Ba2Y3Nb3O11 (P21) by ML-DFT-r2SCAN -> m$_h$* 1.2 m₀